Estimates for ideal, clean interfaces

With ML-r²SCAN+rVV10, we obtain for Co<sub>2</sub>Si (001) (Pnma) grown on GeO<sub>2</sub> (10-10) (P3<sub>1</sub>21) (remark: this method failed a lab check: work of separation) a work of separation of 2.72 J/m².

With ML-r²SCAN+rVV10, we obtain for I41/a HfGeO4(001) on P2/c ZnWO4(010) a work of separation of 1.37 J/m².

With ML-r²SCAN+rVV10, we obtain for Tl (10-10) (P6<sub>3</sub>/mmc) grown on B<sub>6</sub>O (01-12) (R-3m) (remark: this method failed a lab check: work of separation) a work of separation of 1.56 J/m².

With ML-r²SCAN+rVV10, we obtain for In (001) (I4/mmm) grown on TiRu (100) (Pm-3m) a work of separation of 3.13 J/m².

Calculations on I41/amd Sn(110) on I4/mmm Gd2BiO2(101) with ML-r²SCAN+rVV10 yield a work of separation of 0.79 J/m².

With ML-r²SCAN+rVV10, we obtain for ZrSi<sub>2</sub> (010) (Cmcm) grown on Al<sub>2</sub>TiO<sub>5</sub> (010) (Cmcm) (remark: this method failed a lab check: work of separation) a work of separation of 1.59 J/m².

Calculations on LaZn<sub>5</sub> (10-10) (P6/mmm) grown on Ni<sub>2</sub>Si (101) (Pnma) with ML-r²SCAN+rVV10 yield a work of separation of 3.13 J/m².

With ML-r²SCAN+rVV10, we obtain for Ti<sub>6</sub>O (0001) (P-31c) grown on ZnS (111)B (F-43m) (remark: this method failed a lab check: work of separation) a work of separation of 3 J/m².

With ML-r²SCAN+rVV10, we obtain for Ba<sub>3</sub>SnO (100) (Pm-3m) grown on Zr<sub>5</sub>Ge<sub>3</sub> (10-10) (P6<sub>3</sub>/mcm) a work of separation of 1.82 J/m².

Calculations on Ce (001) bonded to W<sub>2</sub>C (101) (ζ-Fe2N type) with ML-r²SCAN+rVV10 (remark: this method has passed no lab check, and failed one on pairs that react) yield a work of separation of 4.05 J/m².

Calculations on Ba<sub>3</sub>As<sub>2</sub>O<sub>8</sub> (01-12) (R-3m) grown on SiGe (110) (F-43m) with ML-r²SCAN+rVV10 yield a work of separation of 1.03 J/m².

With ML-r²SCAN+rVV10, we obtain for Fm-3m Rh(110) on P63/mmc La(0001) a work of separation of 4.56 J/m².